These calculated values have been blurred a little, so none is exact.

In the approximate HSE06 description of Al on Si's site next to B on Si's site in diamond cubic Si (Fd-3m) (remark: Al_Si–B_Si(0) may not be converged), the binding energy Eb (neutral pair from neutral constituents, > 0 is attractive) is 0.66 eV.
Based on approximate r2SCAN, the E(impurity at interface) − E(impurity in bulk Si) for Ga in place of Ge or Si at the interface of Ge on Si(110) (0.8×10¹⁴ per cm²) is estimated at -0.42 eV.
Approximate r2SCAN+rVV10 with HSE06 band edges CBO (GaSe relative to MoSi2N4) for a GaSe/MoSi2N4 van der Waals heterostructure: about 0.56 eV.
Turning to a pair made of H at an interstitial site and B incorporated on the C sublattice in 3C-CSi, the approximate HSE06 binding energy Eb (neutral pair from neutral constituents, > 0 is attractive) amounts to 2.90 eV.
For the CBO (La0.9Zr0.1O1.55 relative to GaN) of the a-La0.9Zr0.1O1.55–GaN interface (remark: a learned potential made the glass; this method failed a lab check: barrier for electrons), approximate r2SCAN with hybrid band edges yields 1.9 eV.
The CBO (Bi2MoO6 relative to AlGaAs2) obtained with approximate r2SCAN+rVV10 with HSE06 band edges for orthorhombic Bi2MoO6(100) on tetragonal AlGaAs2(112) [zincblende (110)] is -1.62 eV.
For a pair made of H at an interstitial site and Ga incorporated on the Hf sublattice in HfO4Zr (No. 7, modeled as an ordered alloy), approximate HSE06 gives the binding energy Eb (Ga_Hf′ + H_i^{•} ⇌ (Ga_Hf–H_i)^{×}, > 0 is attractive) as about 0.67 eV.
According to approximate r2SCAN+rVV10, the W_sep for NaCl-type InTe(100)/hexagonal LiO(10-12) (remark: this method failed a lab check: work of separation) equals about 1.0 J/m2.
